Task: estimate the ML-DFT (r2SCAN) result for Mn5Mg3 in Cmmm.
Answer: elastic constant (C12) 42 GPa

Task: estimate the ML-DFT (r2SCAN) result for Mn2Zn2Co3Pt8 in P4/mmm.
Answer: elastic constant (C66) 89.5 GPa